# A fitted model's guesses for known or invented materials

[ML-r²SCAN with HSE06 band edges] C49-TiSi2/ZnO(10-10) contact (remark: this method failed a lab check): n-type Schottky barrier height = -0.22 eV
[ML-r²SCAN with HSE06 band edges] W5Si3 on ZnO(000-1) (remark: this method failed a lab check): n-type Schottky barrier height = -0.05 eV
[ML-r²SCAN with HSE06 band edges] Hf2Si/β-Ga2O3(100) contact (remark: this method failed a lab check): n-type Schottky barrier height = 0.07 eV
[ML-r²SCAN with HSE06 band edges] ScIr2/6H-SiC(0001) contact (remark: this method failed a lab check): n-type Schottky barrier height = 1.15 eV
[ML-r²SCAN with HSE06 band edges] Ni3Sn4 on InAs(001) (remark: this method failed a lab check): n-type Schottky barrier height = -0.34 eV
[ML-r²SCAN with HSE06 band edges] VNi2/Si(110) contact, with Zn segregated at the interface (remark: this method failed a lab check): n-type Schottky barrier height = 0.57 eV
[ML-r²SCAN with HSE06 band edges] HfGa3/CdSe(0001) contact (remark: this method failed a lab check): n-type Schottky barrier height = -0.39 eV
[ML-r²SCAN with HSE06 band edges] TiAl3/Si(110) contact, with Li segregated at the interface (remark: this method failed a lab check): n-type Schottky barrier height = 0.32 eV
[ML-r²SCAN with HSE06 band edges] RhSn on O-terminated diamond(110) (remark: this method failed a lab check): n-type Schottky barrier height = 3.89 eV
[ML-r²SCAN with HSE06 band edges] MoIr on Cd2SeTe(110) (remark: this method failed a lab check): n-type Schottky barrier height = -0.30 eV
[ML-r²SCAN with HSE06 band edges] ScNiSi/4H-SiC(0001) contact (remark: this method failed a lab check): n-type Schottky barrier height = 1.29 eV
[ML-r²SCAN with HSE06 band edges] TiCu/4H-SiC(0001) contact (remark: this method failed a lab check): n-type Schottky barrier height = 1.22 eV
[ML-r²SCAN with HSE06 band edges] RhSi on ZnO(000-1) (remark: this method failed a lab check): n-type Schottky barrier height = 0.18 eV
[ML-r²SCAN with HSE06 band edges] V3Pd/Si(001) contact, with Pd segregated at the interface (remark: this method failed a lab check): n-type Schottky barrier height = 0.57 eV
[ML-r²SCAN with HSE06 band edges] YGa2/InAlP2(001) contact (remark: this method failed a lab check): n-type Schottky barrier height = 0.89 eV
[ML-r²SCAN with HSE06 band edges] K on diamond(001) (remark: this method failed a lab check): n-type Schottky barrier height = 3.95 eV